Surrogate-model predictions

P4/mbm Mo3B2(110) on P4/mmm NbRu(101) / ML-estimated r2SCAN+rVV10 / ideal work of separation: 5.7 J m-2
P63/mmc AuSn(10-11) on P4/mmm CuAu(101) / ML-estimated r2SCAN+rVV10 / ideal work of separation: 1.87 J m-2